This document contains no calculations or measurements, only machine-learned estimates of what each named method would give. Some random noise has been added.

Method: estimated r2SCAN+rVV10; property: work of separation after relaxation; structure: the Co(0001)/zircon-structured ScPO₄(100) interface after the addition of 11.8 atoms of F per square nanometre (remark: this method failed a lab check: a work of adhesion's change between two substrates); value: 0.44 J m-2.
For a pair made of a H-for-Se substitution and an O-for-Se substitution in zinc blende ZnSe (F-43m), estimated HSE06 gives the E_bind (neutral defects, isolated defects minus complex) as about 0.3 eV.
Estimated HSE06 predicts the binding energy (positive means attraction) for neutral defects for Mg on Si's site next to interstitial H in diamond cubic Si (Fd-3m) to be about 2.1 eV.
When a film of CoAl(110) on rock salt-structured MgO(001) with N at a coverage of 1/2 ML at the interface (remark: this method failed a lab check: a work of adhesion's change between two substrates) is treated with estimated r2SCAN+rVV10, the relaxed separation work is 1.4 J m-2.
We consider Mo(110) in contact with Ti-ended tetragonal perovskite-structured PbTiO₃(100) across an interface containing 4.6e14 atoms/cm² of C (remark: this method failed a lab check: a work of adhesion's change between two substrates), for which the estimated r2SCAN+rVV10 film-substrate work of separation (including relaxation, with the impurity remaining on the surface where it is more stable) is 1.13 J m-2.
Question: For interstitial Fe next to interstitial W in diamond cubic Si (Fd-3m), what is the Eb (neutral defects, energy released on pairing) in estimated HSE06? Answer: about 1.0 eV.
For a system consisting of the WNi₄/Si(111) heterointerface hosting substitutional Al (remark: an idealized interface), the estimated r2SCAN bulk-to-interface segregation energy is -1.1 eV.
For Te on a host lattice site at the TiB₂/Si(111) interface (remark: an idealized interface), the segregation energy (energy change on moving the dopant from inside the semiconductor to its most stable interface site) at the estimated r2SCAN level of theory is -2.1 eV.
